Estimated by a model fitted to DFT

{"compound": "Pm-3n Nb3Te (110)/Pm-3m BaSnO3 (110)", "method": "ML-predicted r2SCAN+rVV10", "remark": "this method failed a lab check: work of separation", "work of separation W_sep [J m⁻²]": 3.32}
{"compound": "Pm-3n Nb3Sn (100)/C2/c BiVO4 (010)", "method": "ML-predicted r2SCAN+rVV10", "remark": "this method failed a lab check: work of separation", "work of separation W_sep [J m⁻²]": 2.67}
{"compound": "Cmcm VB (010)/Pm-3m FeRh (100)", "method": "ML-predicted r2SCAN+rVV10", "work of separation W_sep [J m⁻²]": 7.34}
{"compound": "Pmmn RuB2 (110)/P4/mmm MnPt (001)", "method": "ML-predicted r2SCAN+rVV10", "work of separation W_sep [J m⁻²]": 3.89}